A fitted model's guesses for real and hypothetical materials

strontium samarium copper oxide (Sr2SmCu3O6) [P4/mmm] | ML-r²SCAN+U | energy of formation -2.18 eV/atom
Pt2Sn3 on InGaAs2(001) | ML-r²SCAN with HSE06 band edges (remark: this method failed a lab check) | electron barrier 0.04 eV
Cl2 Fr2 H2 O1 Rb2 Se1 [Cm] | ML-r²SCAN+rVV10 | hole mass 5.6 m_e
magnesium zinc sulfide (MgZn4S5) [Cmc21], (110)-oriented surface | ML-r²SCAN+rVV10 | surface energy 0.62 J/m2
niobium oxide (Nb2O5) [Pnma], Ti-for-Nb substitution | ML-DD-RSH-CAM (remark: further charges may be stable) | transition level above valence band (0/-1) 2.23 eV
Bi4SnO8 [C2/m], Bi and Sn on each other's sites, charge: 0 | ML-r2SCAN | energy to exchange two nearby atoms 1.19 eV
YB6(110) (Pm-3m) deposited on AlPO4(10-10) (P3121), coincidence cell 2 | ML-r²SCAN+rVV10 (remark: this method failed a lab check) | work of separation 0.93 J/m²
lead molybdenum fluoride (Pb2MoF8) [P-4] | ML-r²SCAN+U | predicted band gap 2.12 eV